formula, space group, system, functional, remark, result
Ir1 Y3, Pnma, -, ML-r2SCAN meta-GGA, without LO-TO splitting, highest zone-center phonon frequency 173 cm-1
InLiP, Pnma, "Li and In on each other's sites, charge: 0", ML-r2SCAN meta-GGA, -, energy to exchange two nearby atoms 0.77 eV
film of Tc3Co on HfO2, -, -, ML-r2SCAN meta-GGA, a learned potential made the glass; this method failed a lab check, effective work function 4.15 eV
PdPb2 on top of ZnO(10-10), -, -, ML-r2SCAN with HSE06 band edges, this method failed a lab check, electron barrier 0.01 eV
Mn1 S1 Se4 Zn4, Pnnm, "Se–Zn antisite pair, charge: 0", ML-r2SCAN+rVV10, -, energy to exchange two nearby atoms 4.78 eV
Cu2 F1 O4 Sb1, C2/c, "copper vacancy migration, ion charge: 2, path: the easiest", ML-HSE06 on a learned potential's paths, -, migration barrier 1.16 eV
Hf1 O2, P4_2/mnm, "oxygen vacancy migration, path: the easiest", ML-r2SCAN+U on a learned potential's paths, -, migration barrier 1.23 eV
body-centered cubic Mg, -, isolated Rh solute atom, ML-r2SCAN meta-GGA, -, heat of solution from its element -1.06 eV
In1 O24 Tl3 Tm12, R-3, -, ML-r2SCAN meta-GGA, -, electronic permittivity by r2SCAN 4.25
Ca2Ni4ZnSb3, P-4m2, -, ML-r2SCAN meta-GGA, -, formation energy -0.52 eV/atom
"Ge/Hg0.0625Mg0.9375S0.5625Se0.4375 heterojunction, strained to Si (001)", -, -, ML-HSE06 + spin-orbit coupling, this method failed a lab check, hole barrier from the first layer into the second 2.35 eV
Ca3La2Y2Ga4O15, P-3m1, -, ML-r2SCAN meta-GGA, -, estimated band gap 3.72 eV
Lu2 O3, Cmcm, (001) surface plane, ML-r2SCAN meta-GGA, -, ionization energy 5.75 eV
Pd, I4/mmm, isolated Al solute atom, ML-r2SCAN meta-GGA, -, heat of solution from its element -2.72 eV
Ga1 Mn1 Rh1 Zn1, F-43m, "neutral vacant manganese site (VMn), manganese chemical potential at its upper limit", ML-r2SCAN meta-GGA, -, formation energy 0.21 eV
V6TiGa, Pm-3, -, ML-r2SCAN meta-GGA, -, shear modulus 58 GPa
Ca4 F14 Zn3, P-62m, "(0001) surface plane, from the bulk band edges", ML-r2SCAN meta-GGA, -, ionization energy 8.32 eV
monolayer SnO/VS2, -, -, ML-r2SCAN+rVV10, -, unrelaxed work of separation 0.26 J/m²
"amorphous Ti–Nb–La–O (18.4 at.% Ti, 10 at.% Nb, 3.9 at.% La and 67.7 at.% O)", -, -, ML-r2SCAN with HSE06's shift, a learned potential made the glass; this method failed a lab check, estimated Tauc gap 4.13 eV
Ba1 In2 Sr2, P4/mbm, (210) surface plane, ML-r2SCAN meta-GGA, -, work function 2.73 eV
Tl4AgAu3S4, Cm, -, ML-r2SCAN+rVV10, -, mean linear thermal expansion at 300 K 17.9 ppm/K
C18H18N2P2, Cc, -, ML-r2SCAN+rVV10, -, hole mass 7.9 m_e
Ag2 Br12 Cu1 K2 Li1, P1, -, ML-r2SCAN+rVV10, -, mean electron effective mass 1.76 m_e
Co1 Fe1 K1 O8 P2, P2_1/c, "(011) surface plane, from the bulk band edges", ML-r2SCAN+U, -, ionization energy 6.65 eV
cubic ScPt(110)/orthorhombic Ca2SnO4(111) interface, -, -, ML-r2SCAN+rVV10 with HSE06 band edges, this method failed a lab check, electron barrier 0.63 eV
Fe2 H24 O20 Pb8 S4, P-1, -, ML-r2SCAN+rVV10, -, mean electron effective mass 0.93 m_e
Pt, Im-3m, isolated Te solute atom, ML-r2SCAN meta-GGA, -, heat of solution from its element 0.65 eV
Y3Ag2Al4, C2/m, -, ML-r2SCAN meta-GGA, -, shear modulus 51 GPa
Fm-3m Xe(111) on C2/m Al4SiO8(20-1), -, -, ML-r2SCAN+rVV10 with HSE06 band edges, -, valence offset (film less substrate) 2.13 eV
RuAl(110) on Ta2O5(100) (B-type pentoxide structure), -, -, ML-r2SCAN+rVV10 with HSE06 band edges, -, electron barrier 1.03 eV
PdSeI2 homobilayer, -, -, ML-r2SCAN+rVV10, this method failed a lab check, work of separation 0.291 J/m²
Sr3ZnAl3, C2/m, -, ML-r2SCAN meta-GGA, -, plasma frequency 2.65 eV